compound  space group  theory  remark  result
largely disordered HfRu on a-ZrO2, interfacial oxygen 4.5 nm⁻²  -  ML-r²SCAN  a learned potential made the glass; this method failed a lab check  effective work function 3.8 eV
junction between β-Al0.5In0.25Ga1.25O3 and β-Al1.25In0.25Ga0.5O3, strained to β-AlGaO3 (−201)  -  an ML model of a dielectric-dependent hybrid+SOC  this method failed a lab check  valence band offset (β-Al0.5In0.25Ga1.25O3 relative to β-Al1.25In0.25Ga0.5O3) 0.3 eV
ZrCrGa5  P4/mmm, No. 123  ML-r²SCAN  -  predicted energy band gap 0.0 eV
IrCa on a-Al2O3  -  ML-r²SCAN  a learned potential made the glass; this method failed a lab check  effective work function 3.3 eV